Estimates for ideal, clean interfaces

Q: What does ML-estimated r2SCAN+rVV10 give for HoRh (110)/LiH (100) (remark: this method failed a lab check: work of separation)?
A: The work of separation is 1.1 J/m².

Task: estimate the ML-estimated r2SCAN+rVV10 result for YIr₂ (110)/Ti₅Si₃ (10-10).
Answer: work of separation 5.9 J/m²

Q: What does ML-estimated r2SCAN+rVV10 give for BeSe (100)/SrMg₂As₂ (0001)?
A: The work of separation is 1.08 J/m².

Task: estimate the ML-estimated r2SCAN+rVV10 result for WC (11-20)/CaNb₂O₆ (100) (remark: this method failed a lab check: work of separation).
Answer: work of separation 1.4 J/m²

Task: estimate the ML-estimated r2SCAN+rVV10 result for RbO (013)/LiH (100).
Answer: work of separation 0.17 J/m²

Q: What does ML-estimated r2SCAN+rVV10 give for TiTe₂ (0001)/MgCu₂ (111)?
A: The work of separation is 1.2 J/m².

Task: estimate the ML-estimated r2SCAN+rVV10 result for R-3c GaF3(10-14) on Pnma LaFeO3(100).
Answer: work of separation 1.69 J/m²

Task: estimate the ML-estimated r2SCAN+rVV10 result for LaCuO₃ (11-20)/Rh (100).
Answer: work of separation 2.85 J/m²

Task: estimate the ML-estimated r2SCAN+rVV10 result for SrHg (110)/NdOCl (001) (remark: this method failed a lab check: work of separation).
Answer: work of separation 0.51 J/m²

Task: estimate the ML-estimated r2SCAN+rVV10 result for Ag (110)/Mg (0001).
Answer: work of separation 1.77 J/m²

Task: estimate the ML-estimated r2SCAN+rVV10 result for hexagonal Si₃N₄ (0001)/Nd₂O₃ (0001).
Answer: work of separation 3.08 J/m²

Task: estimate the ML-estimated r2SCAN+rVV10 result for SrMg (100)/MgTa₂O₆ (100) (remark: this method failed a lab check: work of separation).
Answer: work of separation 1.33 J/m²

Q: What does ML-estimated r2SCAN+rVV10 give for Re (0001)/Sr (0001)?
A: The work of separation is 2.27 J/m².

Q: What does ML-estimated r2SCAN+rVV10 give for Im-3m Cr(111) on P63/mmc PdTe(10-10)?
A: The work of separation is 2.84 J/m².

Task: estimate the ML-estimated r2SCAN+rVV10 result for the NaTaO₃ (010) (orthorhombic perovskite type)/Ce (001) interface (remark: this method failed a lab check: a work of adhesion's change between two substrates).
Answer: work of separation 1.13 J/m²

Task: estimate the ML-estimated r2SCAN+rVV10 result for P63/mmc Ru(0001) on Cc Cu2GeSe3(010) (remark: this method failed a lab check: work of separation).
Answer: work of separation 2.25 J/m²